Surrogate-model predictions

Im-3m Mo(100) on Pnma LaFeO3(100) was studied in ML-estimated r2SCAN+rVV10 (remark: this method failed a lab check: work of separation), where its work of separation equals 2.58 J/m².